Wherever a method is named below, the value is a machine-learned estimate of what it would give, not a calculation or measurement. Some random noise has been added.

When a single Se vacancy directly beside Sb occupying one W site in bulk 2H-WSe2 is treated with ML-HSE06, the binding energy (drop in energy from two distant neutral defects to one neutral pair) is 2.12 eV.
With the ML-HSE06 functional, the binding energy (separated minus paired, all defects neutral) for Li substituting for Zn adjacent to Fe occupying one Zn site in wurtzite ZnO works out to 3.2 eV.
In the case of an interstitial Ti atom paired with one Ni atom in an interstitial position at nearest-neighbour distance in 3C-SiC, the pair binding strength (energy by which the neutral pair lies below its separate neutral constituents) from ML-HSE06 is 1.5 eV.
ML-HSE06 defect-pair binding energy for a single Cd atom replacing Zr directly beside a vacancy left by a missing O atom in monoclinic ZrO2 (remark: all defects neutral): about 5.8 eV.
We consider C on the Zn sublattice and a vacant O site in adjacent positions in the ZnO lattice, for which the ML-HSE06 binding energy (separated minus paired, all defects neutral) is 0.6 eV.
For the Au-on-Zr substitution adjacent to Br substituting for O in ZrSiO4 (I41/amd), we find the ML-HSE06 neutral-pair binding energy (positive when the pair is more stable than its separate neutral parts) to be 5.3 eV.
System: a defect pair in InGaZnO4 with the As_Ga substitutional defect next to substitutional Ge on the Zn site (remark: all defects neutral); functional: ML-HSE06; defect-pair binding energy: 1.01 eV.
For the pair dissociation energy (energy needed to split the neutral pair into isolated neutral defects) of a vacancy left by a missing W atom paired with the Ca_W substitutional defect at nearest-neighbour distance in monolayer WS2, ML-HSE06 yields 1.0 eV.
The pair stabilization energy (energy saved by combining two neutral defects into a neutral complex) obtained with ML-HSE06 for an interstitial Nb atom and substitutional Pd on the B site side by side in BN (F-43m) is about 3.07 eV.
With exchange and correlation described by ML-HSE06, the pairing energy (isolated neutral defects minus neutral pair, positive if bound) for the Na_i defect trapped at a vacancy left by a missing Hf atom in monoclinic HfO2 is 7.1 eV.
Note that the ML-HSE06 binding energy (cost of moving the two defects far apart, all species neutral) for an interstitial Ag atom and an extra Al atom between lattice sites in adjacent positions in the bulk 2H-WS2 lattice is 0.8 eV.
